{"compound": "h-RuScSi", "system": "neutral missing Si atom (VSi), Si-rich", "method": "ML-r2SCAN", "ΔEf [eV]": 3.40}
{"compound": "orthorhombic Cr3C2(001) on monoclinic Ga2S3(010)", "method": "ML-r²SCAN+rVV10 with HSE06 band edges", "remark": "this method failed a lab check", "φBn [eV]": 1.14}
{"compound": "FeSi2Th", "space_group": "P4/mmm", "system": "(100)-oriented surface", "method": "ML-r2SCAN", "γ_surf [J/m^2]": 1.52}
{"compound": "rhombohedral Y2C(0001) on B1 MgO(100)", "method": "ML-r²SCAN+rVV10 with HSE06 band edges", "remark": "this method failed a lab check", "φBn [eV]": 2.31}
{"compound": "amorphous Si83Ti13Al4 oxide", "method": "ML-HSE06", "remark": "a learned potential made the glass", "predicted band gap including tail states [eV]": 5.04}
{"compound": "glassy SiSrOxNy (Si:Sr = 54:46, O:N = 60:40)", "method": "ML-r2SCAN", "remark": "a learned potential made the glass", "predicted band gap including tail states [eV]": 2.84}
{"compound": "RbSrBr3", "space_group": "Pnma", "system": "(101) surface", "method": "ML-r2SCAN", "γ_surf [J/m^2]": 0.20}
{"compound": "glassy SiAlOxNy (Si:Al = 63:37, O:N = 61:39)", "method": "ML-r²SCAN+rVV10", "remark": "a learned potential made the glass", "mass density (ρ) [g/cm3]": 2.86}
{"compound": "AgTaO3", "space_group": "Pnma", "system": "neutral O vacancy, O-rich", "method": "ML-r2SCAN", "ΔEf [eV]": 4.56}
{"compound": "As2CaSr2", "space_group": "Ibam", "system": "(010)-oriented surface", "method": "ML-r²SCAN+rVV10", "ionization potential (IP) [eV]": 3.29}
{"compound": "CrH4Li", "space_group": "I4_1/amd", "method": "ML-r2SCAN", "formation energy [eV atom⁻¹]": -0.16}
{"compound": "Mg(NO3)2 (magnesium dinitrate)", "space_group": "Pca2_1", "system": "O self-interstitial (O_i)", "method": "ML-r²SCAN with HSE06 band edges", "remark": "further charges may be stable", "trap level Et − Ev (0/-1) [eV]": 3.40}
{"compound": "glassy Zr0.41Hf0.33Si0.26O2", "method": "ML-r²SCAN with HSE06's shift", "remark": "a learned potential made the glass; this method failed a lab check", "predicted band gap energy by the Tauc method [eV]": 5.41}
{"compound": "Al0.5In0.5As/InP heterostructure on a (110) AlAs0.375P0.625 substrate", "method": "ML-HSE06 + SOC", "remark": "this method failed a lab check", "conduction band offset of the second layer with respect to the first layer [eV]": -0.14}
{"compound": "NaAgZrF6", "space_group": "I-42m", "method": "ML-r2SCAN", "predicted electronic band gap [eV]": 3.79}
{"compound": "W on H-terminated diamond(111)", "method": "ML-r²SCAN with HSE06 band edges", "remark": "this method failed a lab check", "φBn [eV]": 4.64}
{"compound": "tetragonal TiAl(101)/CrB-type TaB(010)", "method": "ML-r²SCAN+rVV10", "remark": "this method failed a lab check", "interface separation energy [J/m^2]": 4.81}
{"compound": "a-In0.9Zr0.1O1.55 on 4H-SiC", "method": "ML-r²SCAN with hybrid band edges", "remark": "a learned potential made the glass; this method failed a lab check", "conduction band offset (insulator relative to the semiconductor) [eV]": -1.85}
{"compound": "IrLiO10Sb2Ta2", "space_group": "P2_1", "method": "ML-HSE06", "formation energy [eV atom⁻¹]": -2.02}
{"compound": "Li2Mo2O7 (lithium dimolybdate)", "space_group": "P-1", "system": "missing O atom (VO)", "method": "ML-DD-RSH-CAM", "remark": "further charges may be stable", "trap level Et − Ev (+1/0) [eV]": 5.45}
{"compound": "face-centered cubic Au(111) on β-BiF3(101)", "method": "ML-r²SCAN+rVV10 with HSE06 band edges", "remark": "this method failed a lab check", "φBn [eV]": 1.97}
{"compound": "Co3Ir2Tc5Y", "space_group": "P4_2/mmc", "method": "ML-r2SCAN", "free-carrier plasma frequency [eV]": 2.93}
{"compound": "PbTi0.25Hf0.75O3/LaLuO3 heterostructure on a (001) PbHf0.75Ti0.25O3 substrate", "method": "an ML model of a dielectric-dependent hybrid + SOC", "remark": "this method failed a lab check", "valence band offset of the first layer with respect to the second layer [eV]": 0.38}
{"compound": "C6H3OP", "space_group": "Pnma", "method": "ML-r2SCAN", "total (electronic + ionic) dielectric constant": 3.81}
{"compound": "O4RhTa", "space_group": "I4_1md", "method": "ML-r2SCAN", "B0 [GPa]": 250}
{"compound": "GaSb0.75As0.25/GaSb0.8125As0.1875 heterostructure on a (110) GaAs substrate", "method": "ML-HSE06 + SOC", "remark": "this method failed a lab check", "conduction band offset of the second layer with respect to the first layer [eV]": 0.04}
{"compound": "Pnma LaRhO3(001) on Cmce Bi2TeO6(110)", "method": "ML-r²SCAN+rVV10", "remark": "this method failed a lab check", "interface separation energy [J/m^2]": 2.08}
{"compound": "Li2ZnO2", "space_group": "Immm", "system": "(103) surface, from the bulk band edges", "method": "ML-HSE06", "ionization potential (IP) [eV]": 5.48}
{"compound": "Fe3Pd8Hg", "space_group": "P63/mmc", "method": "ML-r2SCAN", "B0 [GPa]": 168}
{"compound": "Sn5O8", "space_group": "C2/m", "method": "ML-r²SCAN+U", "formation energy [eV atom⁻¹]": -1.71}
{"compound": "Pm-3m NdB6(111) on Pbca HfO2(001)", "method": "ML-r²SCAN+rVV10", "remark": "this method failed a lab check", "interface separation energy [J/m^2]": 1.42}
{"compound": "SrCaAuIr3", "space_group": "Pnma", "method": "ML-r²SCAN+rVV10", "remark": "without LO-TO splitting", "highest Γ-point phonon frequency [1/cm]": 245}